Compound & Symmetry & Functional & Elastic stiffness constant C$_{66}$ [GPa] \\
\hline
As$_2$CoIn$_2$PdZr$_2$ & P$\bar{4}$m2 & ML-r2SCAN & 51.1 \\
CdGe$_4$Pt & P4/mmm & ML-r2SCAN & 21.1 \\
Al$_4$BiPdY$_2$ & Amm2 & ML-r2SCAN & 80.5 \\
Ca6Sc2Al2ZnNi2 & P4/mmm & ML-r2SCAN & 27.1 \\
Au$_4$BiCu$_3$ & P4/mmm & ML-r2SCAN & 21.6 \\
Ag$_2$Sn$_4$Y$_3$ & C2/m & ML-r2SCAN & 44.5 \\
CeRu4Sn6 & I-42m & ML-r2SCAN & 61.3 \\
Ca2Ag3Zn & Fmmm & ML-r2SCAN & 19.5 \\
MgS$_4$Zn$_3$ & Pmn2$_1$ & ML-r2SCAN & 28.0 \\
PdAu8Al6 & Aem2 & ML-r2SCAN & 46.0 \\
tricalcium dinitride (Ca$_3$N$_2$) & C2/m & ML-r2SCAN & 37.1 \\
GaLa$_2$Ni$_9$ & P4/mmm & ML-r2SCAN & 61.2 \\